Estimated by a model fitted to DFT

Q: What does ML-predicted HSE06 give for a complex of a substitutional indium impurity at the zirconium site and a substitutional calcium impurity at the zirconium site in HfZrO4 (Pc) (modeled as an ordered alloy)?
A: The E_bind (positive = bound) for neutral pair from neutral constituents is 0.66 eV.

Task: estimate the surrogate HSE06 result for I on C's site next to Ti on Si's site in 4H-SiC (P63mc).
Answer: E_bind (positive = bound) for (I_C–Ti_Si)^{+1} formed from I_C^{+1} + Ti_Si^{0} 1.36 eV

Task: estimate the ML-HSE06 result for a complex of an interstitial chromium atom and a vacancy on the oxygen sublattice in polar orthorhombic HfO2 (Pca21) (remark: shallow levels aren't counted).
Answer: charge-state transition level (+4/+3) under the CBM 3.49 eV

Q: What does estimated HSE06 give for a complex of an interstitial carbon atom and a substitutional beryllium impurity at the zirconium site in monoclinic ZrO2 (P21/c) (remark: shallow levels aren't counted)?
A: The charge-state transition level (-2/-4) referenced to the VBM is 4.42 eV.

Task: estimate the ML-estimated HSE06 result for a complex of an interstitial hydrogen atom and substitutional potassium in diamond (C) (remark: shallow levels aren't counted).
Answer: charge-state transition level (+1/0) referenced to the VBM 0.86 eV

Task: estimate the ML-predicted HSE06 result for a complex of a substitutional yttrium impurity at the indium site and a substitutional molybdenum impurity at the indium site in bixbyite In2O3 (Ia-3).
Answer: E_bind (positive = bound) for neutral pair from neutral constituents 0.05 eV

Q: What does ML-HSE06 give for a complex of a substitutional iron impurity at the gallium site and a substitutional silver impurity at the gallium site in wurtzite GaN (remark: shallow levels aren't counted)?
A: The charge-state transition level (0/-1) under the CBM is 2.29 eV.

Task: estimate the ML-predicted HSE06 result for Mn on Al's site next to interstitial H in wurtzite AlN (P63mc).
Answer: E_bind (positive = bound) for neutral pair from neutral constituents 3.09 eV

Task: estimate the ML-HSE06 result for Zn on Si's site next to Zn on Si's site in α-quartz SiO2 (P3221) (remark: shallow levels aren't counted).
Answer: charge-state transition level (-3/-4) referenced to the VBM 4.45 eV

Task: estimate the ML-estimated HSE06 result for a complex of a substitutional indium impurity at the titanium site and a substitutional iodine impurity at the oxygen site in antiferrodistortive SrTiO3.
Answer: E_bind (positive = bound) for (I_O–In_Ti)^{+3} formed from I_O^{+3} + In_Ti^{-1} + h⁺ 0.38 eV

Q: What does ML-HSE06 give for Mg on Ti's site next to Zn on Ti's site in anatase TiO2 (I41/amd)?
A: The E_bind (positive = bound) for (Mg_Ti–Zn_Ti)^{-2} formed from Mg_Ti^{-2} + Zn_Ti^{0} is 0.46 eV.

Task: estimate the ML-estimated HSE06 result for a complex of an interstitial nickel atom and an interstitial copper atom in hexagonal La2O3 (P-3m1).
Answer: E_bind (positive = bound) for (Cu_i–Ni_i)^{+2} formed from Cu_i^{+1} + Ni_i^{+1} 0.15 eV

Q: What does surrogate r2SCAN give for Ta_i diffusion in cuprite Cu2O (q = +4)?
A: The migration barrier is 0.94 eV.

Task: estimate the surrogate HSE06 result for La on Ga's site next to Zn on Ga's site in zinc-blende GaAs (F-43m) (remark: shallow levels aren't counted).
Answer: acceptor ionization energy (0/-1) 0.1 eV

Q: What does ML-r2SCAN give for V_F-mediated N_F diffusion in fluorite-type CaF2 (q = -1)?
A: The migration barrier is 1.43 eV.

Q: What does ML-predicted r2SCAN give for V_N-mediated Br_N diffusion in WC-type TaN?
A: The migration barrier is 4.75 eV.

Q: What does estimated HSE06 give for a complex of a substitutional scandium impurity at the silicon site and a substitutional silver impurity at the silicon site in hafnon (HfSiO4) (remark: shallow levels aren't counted)?
A: The charge-state transition level (+1/0) referenced to the VBM is 0.57 eV.

Q: What does ML-estimated HSE06 give for a complex of an interstitial hydrogen atom and a substitutional strontium impurity at the silicon site in β-Si3N4 (remark: shallow levels aren't counted)?
A: The charge-state transition level (0/-1) under the CBM is 4.39 eV.

Task: estimate the surrogate HSE06 result for Cu on Ga's site next to S on O's site in beta-Ga2O3 (C2/m).
Answer: E_bind (positive = bound) for neutral pair from neutral constituents 1.43 eV

Q: What does ML-predicted HSE06 give for a complex of a substitutional tungsten impurity at the boron site and a substitutional magnesium impurity at the boron site in h-BN (P63/mmc)?
A: The E_bind (positive = bound) for p-type limit, E_F = E_v is 0.41 eV.

Q: What does surrogate HSE06 give for Zr on W's site next to interstitial H in 2H-WS2 (P63/mmc)?
A: The E_bind (positive = bound) for (Zr_W–H_i)^{-1} formed from Zr_W^{-2} + H_i^{+1} is 1.52 eV.

Q: What does ML-HSE06 give for S on O's site next to Se on O's site in θ-Al2O3 (C2/m) (remark: shallow levels aren't counted)?
A: The charge-state transition level (+2/0) referenced to the VBM is 1.89 eV.

Task: estimate the surrogate r2SCAN result for C_i diffusion in zinc-blende GaP (q = -1).
Answer: migration barrier 1.01 eV

Q: What does estimated HSE06 give for Pt on Si's site next to Zr on Si's site in diamond cubic Si (Fd-3m)?
A: The E_bind (positive = bound) for (Pt_Si–Zr_Si)^{+2} formed from Pt_Si^{+2} + Zr_Si^{0} is 0.53 eV.

Task: estimate the estimated HSE06 result for Bi on Ge's site next to interstitial Ni in diamond-cubic Ge (Fd-3m).
Answer: E_bind (positive = bound) for (Bi_Ge–Ni_i)^{+1} formed from Bi_Ge^{+1} + Ni_i^{0} -0.1 eV

Q: What does ML-HSE06 give for V_Ga-mediated Si_Ga diffusion in zinc-blende GaSb (q = -2)?
A: The migration barrier is 1.95 eV.

Task: estimate the estimated HSE06 result for a complex of a substitutional tellurium impurity at the oxygen site and a substitutional silicon impurity at the scandium site in cubic Sc2O3 (Ia-3) (remark: shallow levels aren't counted).
Answer: charge-state transition level (+3/+1) under the CBM 4.01 eV

Q: What does surrogate HSE06 give for a complex of an interstitial fluorine atom and a substitutional arsenic impurity at the tellurium site in zinc-blende CdTe?
A: The E_bind (positive = bound) for n-type limit, E_F = E_c is -0.26 eV.

Task: estimate the ML-predicted r2SCAN result for V_O-mediated I_O diffusion in wurtzite BeO (q = +3).
Answer: migration barrier 3.84 eV

Q: What does ML-HSE06 give for Ga on Zn's site next to Si on Zn's site in zinc-blende ZnSe (F-43m)?
A: The E_bind (positive = bound) for (Ga_Zn–Si_Zn)^{+1} formed from Ga_Zn^{+1} + Si_Zn^{0} is 0.39 eV.

Q: What does ML-HSE06 give for a complex of an interstitial vanadium atom and a substitutional zirconium impurity at the indium site in CuAu-I ordered InGaAs2 (modeled as an ordered alloy) (remark: shallow levels aren't counted)?
A: The charge-state transition level (+2/0) under the CBM is 0.09 eV.

Task: estimate the ML-HSE06 result for a complex of an interstitial cobalt atom and a substitutional carbon impurity at the tin site in rutile SnO2 (P42/mnm).
Answer: E_bind (positive = bound) for neutral pair from neutral constituents 1.54 eV